SrTe7P2Ir4 in Imm2 by ML-r2SCAN => magnetization 0.018 T
orthorhombic InMnYSe3 in Cmcm by ML-r²SCAN+rVV10 => separation between the lowest conduction band and the next one of the same spin 0.01 eV
triclinic KPuO5Pb in P1 by ML-r²SCAN and HSE06 => integrated molar absorption coefficient of the strongest IR band 1172 km/mol
triclinic O8H14As2Br2 in P-1 by ML-r²SCAN+rVV10 => average phonon wavenumber 1017 1/cm
orthorhombic HgSr8Sb4P2 in Cmc2_1, temperature: 300 K by ML-r²SCAN+rVV10 => phonon thermal conductivity κ_ph in grains of size 100 nm 0.67 W/(m·K)
monoclinic Ta2O3 in C2/c by ML-r2SCAN => phonon contribution to the Helmholtz free energy (T = 298 K) 42 meV atom⁻¹
AlAg3Sn2Hg6S12 in I-42m by ML-r²SCAN+rVV10 shifted to the HSE06 gap => n_o(589 nm) 2.82
orthorhombic Sr2Se4AlGe3 in Cmmm by ML-r2SCAN => interband ε_2 averaged over 800–2500 nm 8.1
monoclinic CeS2Cl2 in C2/m by ML-r²SCAN+SOC => r2SCAN E_g w/ SOC 0.60 eV
LiBi2NbS6 in R-3 by ML-r2SCAN => conduction-band effective mass parallel to the ab plane 0.78 m_0
Ga2Co10Si5Pt3N5 in P-1 by ML-r2SCAN => DOS at E_F 0.262 per eV per atom
trigonal Sn2P4S7(11-20) surface in P31m by ML-r2SCAN => height of occupied surface states above the valence-band maximum (VBM) 0.231 eV
hexagonal RbPbCO3F in P-62m by ML-r2SCAN => maximum piezoelectric energy-harvesting figure of merit (FOM) 0.89 GPa
CaGa11In in C2/m by ML-r2SCAN => SOC-corrected cohesive energy 2.68 eV/atom
monoclinic NaN2H6Cl in C2/c by ML-r²SCAN+SOC => spin-splitting parameter α of the valence band 0.0000 eV Å
AgSe in P63/mmc by ML-r2SCAN => net magnetic moment μ 0.000 μB per atom
orthorhombic Au4BiGa2Mn3O11 in Pmm2 by ML-r²SCAN+U => 44 component of the elastic stiffness tensor in Voigt notation 27.1 GPa
Nb3Zn2Ir2Os3 in I4/m by ML-r2SCAN => imaginary dielectric function ε_2 (interband only) at 3 eV 29.7
monoclinic TaCs2F7 in C2/c by ML-r2SCAN => hole effective mass along the c axis 20.9 m_0
Sr3Ta2NbO9 in P-3m1 by ML-r²SCAN+U => ρ × λ (best axis) 21.5 ×10⁻¹⁶ Ω m²
tetragonal AlTiY3Sb2 in P-4m2 by ML-r2SCAN => total DOS at the Fermi energy calculated with SOC 0.445 per eV per atom
trigonal Ra2Ag3SbS6 in P3_112 by ML-r2SCAN => highest electromechanical coupling k² in the thickness-shear mode 1.6 %
PuAl2Fe6CuRh4 in R3 by ML-r2SCAN => ratio of bulk modulus to shear modulus 3.03
orthorhombic GaCuPd3 in Cmcm by ML-r2SCAN => volume-normalised absorption cross-section of a small spherical particle in water over 400–700 nm 21.9 μm²/μm³
CaMn2Te3 in P63/mcm by ML-r2SCAN => largest atomic magnetic moment 4.5 Bohr magnetons
triclinic Al2Cs2O3F2 in P-1 by ML-r2SCAN => density of states effective mass for electrons 0.46 m_0
trigonal RuInErO6 in P-31c by ML-r2SCAN => 12 component of the elastic stiffness tensor in Voigt notation 144 GPa
triclinic P14H30N4O10 in P-1 by ML-r²SCAN+SOC => coefficient α of the linear-in-k spin splitting in the conduction band 0.0000 eV Å
SrSc2Au in Immm by ML-r2SCAN => reflectivity (633 nm) 52.6 %
hexagonal Sn2In3IrSc3 in P-62m by ML-r2SCAN => imaginary dielectric function ε_2 (interband only) at 1.25 eV 19.1
rhombohedral CsBrF2 in R-3m by ML-r2SCAN => in-plane (ab) hole effective mass 5.3 m_0
rhombohedral TaZnN2 in R3m by ML-r2SCAN => highest plasma frequency ω_p in any direction 4.49 eV